Output of a DFT surrogate (not calculations).

formula; functional; remark; static relative permittivity εr
amorphous Al57Si29Ba14 oxide; ML-r2SCAN; a learned potential made the glass; 7.7
a-Al–B–Ti–O (21.9 at.% Al, 8.8 at.% B, 7.7 at.% Ti and 61.5 at.% O); ML-r2SCAN; a learned potential made the glass; 9.7
a-Si–B–O–N (34.6 at.% Si, 1.4 at.% B, 49.3 at.% O and 14.7 at.% N); ML-r2SCAN; a learned potential made the glass; 4.67
a-In–Hf–O (29.9 at.% In, 8.4 at.% Hf and 61.7 at.% O); ML-r2SCAN; a learned potential made the glass; 17.3
amorphous Si78Ta22 oxynitride with 17% N; ML-r2SCAN; a learned potential made the glass; 6.53
a-GeTeSe (atomic ratio Ge:Te:Se = 19:35:46); ML-r2SCAN; a learned potential made the glass; 14.4
a-Bi–Nb–Si–O (22.3 at.% Bi, 6.8 at.% Nb, 6.8 at.% Si and 64.1 at.% O); ML-r2SCAN; a learned potential made the glass; 23.3
a-TaSeS (atomic ratio Ta:Se:S = 47:27:26); ML-r2SCAN; a learned potential made the glass; 17.8